Estimates, from a fitted model

Columns: ML-estimated bandgap [electron volts]; ML-estimated Debye temperature [K]; ML-estimated atomic volume Ω [Å^3]; ML-estimated enthalpy of formation from the elements [eV/atom]; ML-estimated bulk modulus [gigapascals]
LaCdPO = 1.97 321 19.93 -2.0 86
Ca2YTaO6 = 4.67 494 13.06 -3.5 150
ordered Ba$_{0.25}$Ca$_{0.75}$O = 5.49 482 15.69 -3.2 99
Yb(FeO$_2$)$_3$ = 2.09 476 11.61 -2.2 159
Ba2Ta2O7 = 4.04 354 14.54 -3.3 106
TiIn$_2$Ag$_2$Se$_4$S$_2$ = 1.21 183 24.3 -0.69 36.7
Ga$_2$Bi$_6$Sb$_2$Te$_{14}$S = 0.28 157 31.7 -0.24 37.1
Cu$_3$As$_{0.59}$Sb$_{0.41}$S$_4$ = 1.08 315 18.93 -0.25 77